Estimated by a model fitted to DFT

{"formula": "ZnTe", "sg": "F-43m", "case": "N on Te's site next to Sc on Zn's site", "xc": "surrogate HSE", "binding energy (Fermi energy at the conduction band edge, positive means attraction) [eV]": 0.29}
{"formula": "diamond cubic Si", "sg": "Fd-3m", "case": "Al on Si's site next to a vacancy of Si", "xc": "ML-HSE", "binding energy (Fermi energy at the valence band edge, positive means attraction) [eV]": 1.73}
{"formula": "α-Al2O3", "case": "(Li_Al + F_O) complex", "xc": "surrogate HSE", "binding energy (neutral pair from neutral constituents, positive means attraction) [eV]": 8.03}
{"formula": "zincblende Si0.5Ge0.5", "sg": "F-43m", "case": "(N_i + Ga_Ge) complex, chemically ordered alloy", "xc": "estimated HSE", "binding energy ((Ga_Ge-N_i)^{2-} formed from Ga_Ge^{1-} + N_i^{1-}, positive means attraction) [eV]": -0.29}
{"formula": "4H-SiC", "case": "(Pt_C + O_C) complex", "xc": "ML-predicted HSE", "binding energy (neutral pair from neutral constituents, positive means attraction) [eV]": 2.05}
{"formula": "diamond-cubic Ge", "sg": "Fd-3m", "case": "(K_i + As_Ge) complex", "xc": "ML-HSE", "binding energy (neutral pair from neutral constituents, positive means attraction) [eV]": 0.11}
{"formula": "monoclinic HfO2", "case": "(v_Hf + Lu_Hf) complex", "xc": "estimated HSE", "binding energy ((Lu_Hf-v_Hf)^{3-} formed from Lu_Hf^{1-} + v_Hf^{2-}, positive means attraction) [eV]": -0.02}
{"formula": "wurtzite ZnO", "case": "(P_O + Cu_Zn) complex", "xc": "ML-HSE", "binding energy (Fermi energy at mid-gap, positive means attraction) [eV]": 0.89}
{"formula": "cubic BAs", "sg": "F-43m", "case": "(Te_As + Hf_B) complex", "xc": "ML-HSE", "binding energy (Fermi energy at mid-gap, positive means attraction) [eV]": -0.59}
{"formula": "β-Ga2O3", "sg": "C2/m", "case": "(Li_i + H_i) complex", "xc": "ML-estimated HSE", "binding energy (neutral pair from neutral constituents, positive means attraction) [eV]": 0.03}
{"formula": "anatase TiO2", "case": "(v_Ti + Zr_Ti) complex", "xc": "ML-estimated HSE", "binding energy ((Zr_Ti-v_Ti)^{1+} formed from Zr_Ti^{0} + v_Ti^{0} + h⁺, positive means attraction) [eV]": 0.48}
{"formula": "quartz (SiO2)", "sg": "P3221", "case": "(O_i + Be_Si) complex", "xc": "ML-estimated HSE", "binding energy (Fermi energy at the valence band edge, positive means attraction) [eV]": 2.66}
{"formula": "zincblende GaAs", "case": "(Si_As + In_Ga) complex", "xc": "surrogate HSE", "binding energy (Fermi energy at the conduction band edge, positive means attraction) [eV]": -0.04}
{"formula": "rutile SnO2", "sg": "P42/mnm", "case": "(F_i + Be_Sn) complex", "xc": "ML-estimated HSE", "binding energy (neutral pair from neutral constituents, positive means attraction) [eV]": 1.39}
{"formula": "molybdenite (MoS2)", "sg": "P63/mmc", "case": "(H_i + Ca_Mo) complex", "xc": "ML-predicted HSE", "binding energy (Fermi energy at the conduction band edge, positive means attraction) [eV]": 0.66}
{"formula": "h-BN", "sg": "P63/mmc", "case": "(Sn_B + P_B) complex", "xc": "estimated HSE", "binding energy ((P_B-Sn_B)^{3+} formed from P_B^{2+} + Sn_B^{1+}, positive means attraction) [eV]": -1.77}
{"formula": "wurtzite AlN", "sg": "P63mc", "case": "(Zr_Al + O_N) complex", "xc": "estimated HSE", "binding energy (Fermi energy at the valence band edge, positive means attraction) [eV]": -0.6}
{"formula": "zincblende InP", "case": "(S_P + Li_In) complex", "xc": "estimated HSE", "binding energy (Fermi energy at mid-gap, positive means attraction) [eV]": 1.04}
{"formula": "hexagonal La2O3", "sg": "P-3m1", "case": "(N_i + Te_O) complex", "xc": "ML-predicted HSE", "binding energy (Fermi energy at the conduction band edge, positive means attraction) [eV]": 0.33}
{"formula": "beta-Si3N4", "sg": "P63/m", "case": "Sn on Si's site next to a vacancy of Si", "xc": "surrogate HSE", "binding energy ((Sn_Si-v_Si)^{2-} formed from Sn_Si^{0} + v_Si^{2-}, positive means attraction) [eV]": 0.75}
{"formula": "InGaZnO4", "sg": "P2/m", "case": "(N_i + W_In) complex, chemically ordered alloy", "xc": "estimated HSE", "binding energy ((W_In-N_i)^{5+} formed from W_In^{3+} + N_i^{2+}, positive means attraction) [eV]": -1.63}
{"formula": "monoclinic ZrO2", "sg": "P21/c", "case": "(Ni_i + v_Zr) complex", "xc": "surrogate HSE", "binding energy ((v_Zr-Ni_i)^{1+} formed from v_Zr^{1-} + Ni_i^{2+}, positive means attraction) [eV]": 3.01}
{"formula": "cubic Y2O3", "sg": "Ia-3", "case": "(Be_i + Hf_Y) complex", "xc": "ML-predicted HSE", "binding energy (Fermi energy at mid-gap, positive means attraction) [eV]": -0.33}
{"formula": "diamond (C)", "case": "(Ni_i + Sn_C) complex", "xc": "ML-predicted HSE", "binding energy ((Sn_C-Ni_i)^{1+} formed from Sn_C^{0} + Ni_i^{1+}, positive means attraction) [eV]": 0.38}